Output of a DFT surrogate:

We ran ML-r2SCAN+rVV10 on Re(0001) on SrF2(111) (fluorite structure) (remark: this method failed a lab check) and found that its work of separation is 0.55 J/m².